ML-r2SCAN and HSE06 gives KLa2ReO6 in Cmcm a total (electronic + ionic) dielectric constant of 18.4. ML-r²SCAN predicts that a neutral C vacancy in Rb2MgSc6C4N4 in R3m (C-rich) has an E_form of 0.73 eV. an ML model of a dielectric-dependent hybrid+SOC predicts that the YLuO3–Ag0.5Na0.5NbO3 heterointerface (substrate: SrTiO3(001)) (remark: this method failed a lab check) has a valence band offset ΔEv (positive if lower in Na0.5Ag0.5NbO3) of -0.25 eV. ML-r2SCAN+rVV10 with HSE06 band edges gives Li(110)/orthorhombic perovskite-type NaTaO3(120) a ΦBn of -0.29 eV. ML-r²SCAN predicts that Al3Rh4Zn(100) surface in Pmmm has a specific surface energy of 2.17 J/m². an ML model of a learned potential predicts that a-Si0.53Y0.35Ta0.12OxNy (N/(N+O) = 0.15) has a mass per unit volume of 4.24 g/cm³. ML-r2SCAN+rVV10 predicts that P-4m2 InGaSb2(112) [zincblende (110)] on Fm-3m CaF2(110), fit 2 (remark: this method failed a lab check) has a W_sep of 0.33 J/m². ML-r²SCAN predicts that Au3In12Ir2Rh in P4/mmm has a plasma frequency of 5.43 eV. ML-r²SCAN gives In solute in Pt at 900 K a free energy of grain boundary segregation of -0.15 eV. ML-r2SCAN+rVV10 predicts that rhombohedral Ga2O3(01-12) covered by LaH2(111), coincidence cell 2 (remark: this method failed a lab check) has a W_sep of 1.91 J/m². ML-r2SCAN+rVV10 with HSE06 band edges predicts that a film of TiW(100) [bcc (100)] on Y6WO12(11-20), coincidence cell 2 (remark: this method failed a lab check) has a ΦBn of 0.46 eV. ML-HSE06 gives a Cu-site vacancy in Cu2MgMo2OSe8Sn in P1 (remark: further charges may be stable) a (0/-) charge transition level above the VBM of 0.20 eV.